Please note that all values here are machine-learned estimates of the indicated method's results, not actual calculations or measurements. Some random noise has been added.

For the Cu(001)/N-ended tungsten carbide-type TaN(0001) junction incorporating an amount of B equivalent to 0.12 ML (remark: this method has passed no lab check, and failed one on pairs that react), the ML-estimated r2SCAN+rVV10 relaxed work of separation (impurity left on the energetically preferred surface) is 2.5 J/m2.
With the ML-estimated r2SCAN functional, the separation energy per unit area (after relaxation, impurity kept on the side that minimizes the energy) for an overlayer of TiN(001) on VB(101) (CrB structure) with 11.8 Cl atoms per square nanometre at the buried interface (remark: not checked against measurements) works out to 0.7 J/m².
Turning to Ir(111)/Al-ended 312 MAX-type Ti3AlC2(0001) with Mn at a coverage of 2/3 ML between film and substrate (remark: not checked against measurements), the ML-estimated r2SCAN work of separation (relaxed separated slabs minus the joined interface, per unit area, with the impurity on its preferred side) amounts to 4.08 J/m2.
For the interface between Sc(0001) and VB(101) (CrB structure) containing O at 13.3 atoms per nm² (remark: this method has passed no lab check, and failed one on pairs that react), the film-substrate work of separation (including relaxation, with the impurity remaining on the surface where it is more stable) at the ML-estimated r2SCAN+rVV10 level of theory is 2.4 J/m².
For the Pd(111)/polar orthorhombic hafnia-type ZrO2(110) junction incorporating B at a coverage of 0.09 ML (remark: this method failed a lab check: a work of adhesion's change between two substrates), ML-estimated r2SCAN+rVV10 gives the relaxed work of separation (impurity left on the energetically preferred surface) as 1.6 J/m2.
We report the ML-estimated r2SCAN work of adhesion (energy per area to part the interface into relaxed surfaces, leaving the impurity where the energy is lower) for Re(0001) in contact with TaN-ended TaN(11-21) (ε-TaN structure) across an interface containing S impurities at 1.2e15 cm⁻² (remark: not checked against measurements) as about 1.49 J/m².
Within ML-estimated r2SCAN, the relaxed separation work (lower of the values for leaving the impurity on the film or on the substrate) for the Sn(100)/ReB2(11-20) (rhenium diboride structure) interface with 6.2e14 F atoms per square centimetre (remark: not checked against measurements) comes to 1.1 J/m².
